Machine-learning estimates, not calculations

With ML-r²SCAN+rVV10, we obtain for Pu2C3-type Y2C3 (100) grown on hexagonal NbN (10-10) a work of separation of 2.04 J m⁻².
Calculations on hexagonal Y5Ge3 (10-10) grown on C15 ZrW2 (110) with ML-r²SCAN+rVV10 yield a work of separation of 3.58 J m⁻².
Calculations on Pm-3m FeNi3(111) on Fd-3m LiZn(110) with ML-r²SCAN+rVV10 yield a work of separation of 3.21 J m⁻².
Calculations on Im-3m Ta(110) on Pm-3m RbCaF3(100) with ML-r²SCAN+rVV10 (remark: this method failed a lab check: work of separation) yield a work of separation of 0.84 J m⁻².
With ML-r²SCAN+rVV10, we obtain for Pbam Y4C5(010) on Fm-3m ZrN(100) a work of separation of 2.16 J m⁻².
Calculations on P63/mmc La(0001) on Fm-3m SrF2(111) with ML-r²SCAN+rVV10 (remark: this method failed a lab check: work of separation) yield a work of separation of 0.63 J m⁻².
With ML-r²SCAN+rVV10, we obtain for cubic TiC (100) grown on tetragonal Mo3B2 (100) a work of separation of 4.31 J m⁻².
With ML-r²SCAN+rVV10, we obtain for fcc Ag (110) grown on L12 ThRh3 (111) a work of separation of 2.46 J m⁻².
Calculations on cubic KMgF3 (110) grown on cubic GaP (110) with ML-r²SCAN+rVV10 yield a work of separation of 0.85 J m⁻².
Calculations on orthorhombic Cu2SnTe3 (101) grown on monoclinic NbSb2 (10-1) with ML-r²SCAN+rVV10 yield a work of separation of 0.76 J m⁻².
With ML-r²SCAN+rVV10, we obtain for cubic Ir (111) grown on tetragonal CuAu (001) a work of separation of 4.21 J m⁻².
Calculations on fluorite-type PtIn2 (111) grown on monoclinic Ni3Sn4 (20-1) with ML-r²SCAN+rVV10 yield a work of separation of 1.66 J m⁻².